Ta3As2Te5 (I-43m, no. 217), vacant tellurium site | ML-DD-RSH-CAM (remark: further charges may be stable) | acceptor ionization energy (0/-1) 0.7 eV